Crystal & Functional & Remark & Electron barrier [eV] \\
\hline
Pm-3m SrMg(110) on R-3 MnTiO3(10-14) & ML-r2SCAN+rVV10 with HSE06 band edges & this method failed a lab check & 0.68 \\